Estimates, from a fitted model

Columns: ML-estimated bandgap [eV]; ML-estimated thermal conductivity [W/(m K)]; ML-estimated bulk modulus [GPa]; ML-estimated Debye temperature θ_D [K]; ML-estimated fusion temperature [K]
cubic Lu₀.₂CrTb₀.₈O₃ (space group Pm-3m) | 3.03 3.4 201 534 2600
In₂Se₅Zn₂ | 1.98 2.0 45.3 208 1300
LiY0.96Sm0.04O2 | 6.09 4.3 103 508 2100
CsBiGeSe4 | 1.46 0.44 16.9 144 900
Bi1.75Sb0.25S3 | 1.25 0.70 36.1 189 990
Fe₂CeRb₂SeF₇ | 3.10 1.4 49.0 279 1200
Sr₀.₉Nd₀.₁TiO₃ | 3.25 5.5 167 517 2200
Al2InN3 | 3.52 20 176 641 2200
RbIn0.76Te1.24Se6 | 1.62 0.48 17.5 151 740
K2Cr2S7 | 1.44 1.5 21.6 240 910
SnH5CI1.19Br1.81N2 | 2.01 1.0 10.3 153 510
YNdO₃ | 5.39 2.5 149 445 2500
HgHBr | 3.69 0.74 13.6 105 330
tetragonal Ca₃.₉₅Ba₀.₀₅As₂S (space group I-42d) | 1.78 1.5 50.0 332 1800
Sr₀.₃Pb₀.₇Te₀.₅₅Se₀.₃₅O₀.₁ | 0.87 0.47 36.9 162 1100
Sr0.5Ca0.5ZnSe2O6 | 4.81 1.4 46.7 318 1100
GaBeNd₃S₇ | 2.81 1.2 68 304 1600
K3Ti3Cu3BiO12 | 2.03 2.0 90 410 1400
CrYGe₂S₇ | 1.76 1.4 42.5 289 1300
Rb3TlBr4.8Cl1.2 | 2.49 0.39 12.5 118 650
BeLi₂Se₂ | 4.05 4.3 42.5 340 1300
Cs₂Ge₃Sb₂S₁₀ | 2.52 0.74 18.9 191 880
Ho₃Mg₀.₅SiS₁.₇₅Se₅.₂₅ | 2.18 0.8 64 248 1500
PAg₂I₃O₁₁ | 3.23 0.61 36.8 213 670